Machine-learning estimates, not calculations

Crystal, System, Theory, Binding energy (positive if they attract) (between neutral defects) [eV]
rutile TiO2, F on O's site next to interstitial Fe, ML-estimated HSE06, 0.04